Estimated by a model fitted to DFT

With ML-predicted r2SCAN+rVV10, we obtain for Pnma PtSi(100) on Pnma Pt2Ge3(100) a work of separation of 2.86 J/m².
Calculations on Y2C(0001) with an AuSn(0001) overlayer with ML-predicted r2SCAN+rVV10 yield a work of separation of 3.2 J/m².
Calculations on Y2C3(110) with an Os(0001) overlayer with ML-predicted r2SCAN+rVV10 yield a work of separation of 2.91 J/m².
With ML-predicted r2SCAN+rVV10, we obtain for BaPdS2(110) with a LuNiSb(110) overlayer a work of separation of 1.65 J/m².
With ML-predicted r2SCAN+rVV10, we obtain for Y5Si3(0001) with an InTe(111) overlayer a work of separation of 2.36 J/m².
Calculations on BiGaO3(010) with a Bi4Se3(0001) overlayer with ML-predicted r2SCAN+rVV10 (remark: this method failed a lab check: work of separation) yield a work of separation of 0.27 J/m².
With ML-predicted r2SCAN+rVV10, we obtain for R-3m HgIn(01-12) on Fm-3m Ag(110) a work of separation of 1.67 J/m².
With ML-predicted r2SCAN+rVV10, we obtain for Cmcm NaAlF4(010) on P2/c ScTaO4(110) a work of separation of 1.11 J/m².
With ML-predicted r2SCAN+rVV10, we obtain for Fm-3m NdS(100) on P6322 Ni3N(0001) a work of separation of 2.58 J/m².
With ML-predicted r2SCAN+rVV10, we obtain for P63/mcm Ti5Si3(10-11) on Cmmm Ta5B6(010) a work of separation of 4.92 J/m².
Calculations on RbO(001) with a ScNi2(111) overlayer with ML-predicted r2SCAN+rVV10 (remark: this method failed a lab check: work of separation) yield a work of separation of 0.51 J/m².
Calculations on TbZn(100) with a TaAs2(10-1) overlayer with ML-predicted r2SCAN+rVV10 yield a work of separation of 3.08 J/m².
Calculations on rhombohedral MoS2(0001) with a NiB(111) overlayer with ML-predicted r2SCAN+rVV10 (remark: this method failed a lab check: work of separation) yield a work of separation of 0.46 J/m².
Calculations on TmNiSb(100) with a PdAs2(100) overlayer with ML-predicted r2SCAN+rVV10 (remark: this method failed a lab check: work of separation) yield a work of separation of 2.18 J/m².
With ML-predicted r2SCAN+rVV10, we obtain for TbAsO4(100) with a W2C(101) overlayer (remark: this method failed a lab check: work of separation) a work of separation of 1.78 J/m².
With ML-predicted r2SCAN+rVV10, we obtain for TaRuSb(110) with a ScNiSb(110) overlayer a work of separation of 3.83 J/m².
Calculations on Li(100) with a Zr3O(0001) overlayer with ML-predicted r2SCAN+rVV10 yield a work of separation of 1.73 J/m².
With ML-predicted r2SCAN+rVV10, we obtain for a film of Os(0001) on Si-terminated Mo5Si3(110) (remark: this method has passed no lab check, and failed one on pairs that react) a work of separation of 4.49 J/m².
With ML-predicted r2SCAN+rVV10, we obtain for Ti2GaN(0001) with a V3Sn(100) overlayer a work of separation of 4.06 J/m².
With ML-predicted r2SCAN+rVV10, we obtain for WS2(0001) with a Na3P(0001) overlayer a work of separation of 0.49 J/m².
With ML-predicted r2SCAN+rVV10, we obtain for cubic PbTiO3(100) with a Cu3TaSe4(100) overlayer a work of separation of 0.94 J/m².
Calculations on Pb(111) with a PtSb(10-11) overlayer with ML-predicted r2SCAN+rVV10 yield a work of separation of 1.69 J/m².
With ML-predicted r2SCAN+rVV10, we obtain for Ir(111) on Nb2O5(111) (B-type pentoxide structure) (remark: this method failed a lab check: a work of adhesion's change between two substrates) a work of separation of 1.36 J/m².
Calculations on LiAlGe(110) with a LaYO3(100) overlayer with ML-predicted r2SCAN+rVV10 yield a work of separation of 1.72 J/m².